Estimates for ideal, clean interfaces

Pt(001)–fluorite-structured NiSi2(110) interface by estimated r2SCAN+rVV10 (remark: this method has passed no lab check, and failed one on pairs that react) => interfacial cleavage energy 4.43 J m⁻²
rock-salt NbN(100) grown on Ca3PN(100) by estimated r2SCAN+rVV10 (remark: this method failed a lab check: work of separation) => work of separation (WoS) 1.38 J m⁻²
Co(0001)–ζ-Fe2N-structured W2C(101) interface by estimated r2SCAN+rVV10 (remark: this method has passed no lab check, and failed one on pairs that react) => interfacial cleavage energy 4.45 J m⁻²
P-3m1 SiTe2(01-11) on Pm-3m Ti3AlC(100) by estimated r2SCAN+rVV10 => work of separation (WoS) 2.1 J m⁻²
K(110) on BaF2(110) (fluorite structure) by estimated r2SCAN+rVV10 (remark: this method failed a lab check: a work of adhesion's change between two substrates) => interfacial cleavage energy 0.4 J m⁻²
ZrIr3(100) grown on NbIr3(110) by estimated r2SCAN+rVV10 => work of separation (WoS) 6.09 J m⁻²
LaOCl(001) grown on cubic CuI(100) by estimated r2SCAN+rVV10 => work of separation (WoS) 0.39 J m⁻²
Cr2O3(01-12) grown on Sr2Sn(100) by estimated r2SCAN+rVV10 => work of separation (WoS) 1.82 J m⁻²
Li(110) grown on Y4C5(110) by estimated r2SCAN+rVV10 => work of separation (WoS) 1.44 J m⁻²
P4/nmm PbClF(001) on P21/m TiS3(001) by estimated r2SCAN+rVV10 => work of separation (WoS) 0.23 J m⁻²
CsAu(110) grown on SiC(110) [F-43m] by estimated r2SCAN+rVV10 => work of separation (WoS) 1.16 J m⁻²
P4/mmm NbIr(110) on Pm-3n Nb3Ge(110) by estimated r2SCAN+rVV10 => work of separation (WoS) 5.05 J m⁻²
WTe2(001) grown on PbS(100) by estimated r2SCAN+rVV10 (remark: this method failed a lab check: work of separation) => work of separation (WoS) 0.33 J m⁻²
I41/amd Mo2N(001) on I41/amd WB(001) by estimated r2SCAN+rVV10 => work of separation (WoS) 4.45 J m⁻²
Fd-3m MgCu2(100) on Fm-3m NdN(100) by estimated r2SCAN+rVV10 (remark: this method failed a lab check: work of separation) => work of separation (WoS) 1.69 J m⁻²
Bi2O2Te(103) grown on cubic SrZrO3(110) by estimated r2SCAN+rVV10 => work of separation (WoS) 1.1 J m⁻²
CaZn2As2(10-11) grown on TlBiS2(10-11) by estimated r2SCAN+rVV10 => work of separation (WoS) 0.67 J m⁻²
P-6m2 TaN(10-10) on P63/mmc Ho(10-10) by estimated r2SCAN+rVV10 => work of separation (WoS) 3.27 J m⁻²
Nb3Al2C(100) grown on CaO2(001) by estimated r2SCAN+rVV10 (remark: this method failed a lab check: work of separation) => work of separation (WoS) 7.82 J m⁻²
Hf2Si(101) grown on LiTl(100) by estimated r2SCAN+rVV10 => work of separation (WoS) 2.12 J m⁻²
Ga(100) grown on Ru(10-10) by estimated r2SCAN+rVV10 => work of separation (WoS) 3.75 J m⁻²
TiAl3(101) grown on hexagonal C(0001) by estimated r2SCAN+rVV10 => work of separation (WoS) 0.52 J m⁻²
Ir(111)–Sr-terminated orthorhombic perovskite-structured SrSnO3(010) interface by estimated r2SCAN+rVV10 (remark: this method failed a lab check: a work of adhesion's change between two substrates) => interfacial cleavage energy 0.98 J m⁻²
C2/c LuNbO4(010) on Pnna GeAsSe(001) by estimated r2SCAN+rVV10 => work of separation (WoS) 0.37 J m⁻²